Surrogate-model predictions

1. 4H-SiC (P63mc), complex of Bi substituting for C and a C interstitial: estimated HSE06 pair binding energy (Bi_C(+1) + C_i(-1) → Bi_C–C_i(0)) 1.27 eV
2. monoclinic HfO2 (P21/c), one Mo atom in place of a host Hf atom directly beside a single In atom replacing Hf: estimated HSE06 complex binding energy, In_Hf(-1) + Mo_Hf(+2) → In_Hf–Mo_Hf(+1) 0.58 eV
3. β-Ga2O3, substitutional chlorine on the oxygen sublattice next to a Mn_Ga substitution: ML-estimated HSE06 binding energy with the Fermi level at the conduction band's bottom 0.62 eV
4. bixbyite In2O3 (Ia-3), substitutional Mg on the In site in the first coordination shell of Na on the In sublattice: ML-predicted HSE06 reaction energy gain for Mg_In(-1) + Na_In(-1) → Mg_In–Na_In(-2) 0.16 eV
5. quartz-type GeO2, Mg on Ge's site next to interstitial K: ML-estimated HSE06 binding energy (positive if they attract) (Mg_Ge(0) + K_i(+1) → Mg_Ge–K_i(+1)) 1.25 eV
6. HfZrO4 (Pc), complex of Ga replacing a Zr atom and a H_i interstitial, an ordered alloy: ML-predicted HSE06 binding energy, neutral complex from neutral partners 4.98 eV
7. wurtzite BeO, complex of an interstitial H atom and the Ga_Be substitutional defect at nearest-neighbour separation: ML-estimated HSE06 binding energy of the neutral pair 5.01 eV
8. zinc-blende GaAs, Sn replacing a Ga atom beside P at an As site: surrogate HSE06 binding energy (positive if they attract) (between neutral defects) 0.01 eV
9. silicon, nearest-neighbor pair of an extra, interstitial Cu atom and an Ag atom occupying a Si site: ML-estimated HSE06 binding energy (attraction positive) for Ag_Si(-1) + Cu_i(0) → Ag_Si–Cu_i(-1) 1.27 eV
10. α-Al2O3, nearest-neighbor pair of interstitial O and a Na_i interstitial: surrogate HSE06 defect-pair binding energy for Na_i(+1) + O_i(-2) → Na_i–O_i(-1) 1.4 eV
11. wurtzite GaN, nearest-neighbour configuration of the Br_N substitutional defect and an empty Ga lattice site: surrogate HSE06 binding energy (positive if they attract) (between neutral defects) 6.82 eV
12. wurtzite AlN, nickel substituting for aluminum next to an aluminum vacancy: ML-estimated HSE06 binding energy of the complex formed via Ni_Al(-1) + v_Al(0) → Ni_Al–v_Al(-1) 0.35 eV